None of the values below was calculated or measured; each is a machine-learned estimate of what the named method would yield. Some random noise has been added.

For a system consisting of the S_Si substitutional defect at the interface between Tm and SiGe(110) (remark: an idealized interface), the surrogate r2SCAN dopant segregation energy (best interface site relative to the semiconductor interior, negative if the interface is preferred) is -3.5 eV.
Density functional theory with surrogate r2SCAN+rVV10 puts the relaxed work of separation (impurity left on the energetically preferred surface) for an interface holding Cr at 1/4 monolayer coverage between Pd(001) and Y2SiO5(-111) (X2 oxyorthosilicate structure) (remark: this method failed a lab check: a work of adhesion's change between two substrates) at about 1.4 J/m2.
[surrogate HSE06] The total complex binding energy (summed formation energies of the neutral constituents minus that of the neutral cluster) for the vacancy-dopant cluster N2In2V in silicon is 7.3 eV.
Turning to Co(0001) on MgGa2O4(001) (spinel structure) with an amount of Mn equivalent to 0.39 ML between them (remark: not checked against measurements), the surrogate r2SCAN work of separation after relaxation amounts to 1.7 J/m².
Note that the surrogate r2SCAN segregation energy (energy change on moving the dopant from inside the semiconductor to its most stable interface site) for substitutional Te on the Si site located at the Si(001)/Nb3Rh boundary (remark: an idealized interface) is -1.35 eV.
Our surrogate HSE06 estimate of the interstitial binding energy (relative to the existing neutral cluster and a distant neutral interstitial, positive if bound) for the defect in silicon made by adding the Mn_i defect to a vacancy with three B on neighbouring lattice sites is 3.0 eV.
The entry for the Au interstitial at the interface that Si(001) forms with amorphous Al2Ti2O7 (remark: an idealized interface; a learned potential made the glass) records the surrogate r2SCAN solute segregation energy (energy with the dopant at its preferred interface site less that with it in the semiconductor) as about -0.9 eV.
Checked the surrogate r2SCAN+rVV10 relaxed film-substrate work of separation for thortveitite-type Y2Si2O7(110) coated with Pt3Sn(111), with 0.71 ML of F at the boundary (remark: this method failed a lab check: a work of adhesion's change between two substrates) and got about 1.63 J/m2.
For the relaxed work of separation for an interface holding 8.9e14 atoms/cm² of Mn between Zn(0001) and Ti-ended 211 MAX-type Ti2AlC(0001) (remark: this method has passed no lab check, and failed one on pairs that react), the surrogate r2SCAN+rVV10 value is 4.0 J/m².
When the nearest-neighbour configuration of Y at a site normally held by Si and Zr occupying one Ge site in SiGe (F-43m) is treated with surrogate HSE06, the defect binding energy (pair and separate parts all uncharged, positive means bound) is about 2.7 eV.
The complex binding energy (sum of the two neutral formation energies minus that of the neutral pair) obtained with surrogate HSE06 for Nb at a site normally held by Si paired with substitutional Te on the C site at nearest-neighbour distance in SiC (P63mc) is 1.2 eV.
Within surrogate r2SCAN, the separation energy per unit area (after relaxation, impurity kept on the side that minimizes the energy) for the interface between Pt(111) and Ga-ended 211 MAX-type Ti2GaC(0001) containing F at a coverage of 3/4 ML (remark: not checked against measurements) comes to 1.97 J/m2.
Using surrogate HSE06, we find that the interstitial trapping energy for the dopant-decorated vacancy Te3V in Ge (Fd-3m) after capturing interstitial H (remark: all defects neutral) is 1.4 eV.
Here the association energy (energy released on pairing, with all species neutral) for Nb at a site normally held by Si with one Zn atom in an interstitial position as its nearest neighbour in Si is given by surrogate HSE06 as about 3.32 eV.
[surrogate HSE06] The trap binding energy (last interstitial only, all species neutral, positive if trapped) for the Be3V complex in Ge with interstitial N attached is 4.7 eV.
Checked the surrogate HSE06 pairing energy (isolated neutral defects minus neutral pair, positive if bound) for a complex of a substitutional W atom and Mn at a site normally held by Si at nearest-neighbour separation in silicon and got 2.5 eV.
Within the surrogate HSE06 approximation, the defect-defect binding energy for Re substituting for W paired with Si at a site normally held by Se at nearest-neighbour distance in WSe2 (P63/mmc) (remark: all defects neutral) takes the value 1.1 eV.
Evaluating the interface segregation energy for interstitial Cu at an interface site in the Rh/Si(111) stack (remark: an idealized interface) with surrogate r2SCAN gives about -1.07 eV.
